# ML estimates (not calculations)

formula, space group, method, onset of direct absorption at 1 per μm [eV]
SrCuF₅, "C2/c, monoclinic", ML-r²SCAN shifted to the HSE06 gap, 3.56
LiTlGe₃F₈, "P1, triclinic", ML-r²SCAN+U shifted to the HSE06 gap, 5.08
TeH4N8O4, Pc, ML-r²SCAN+rVV10 shifted to the HSE06 gap, 4.14
CsNa2YBr6, P1, ML-r²SCAN+rVV10 shifted to the HSE06 gap, 5.64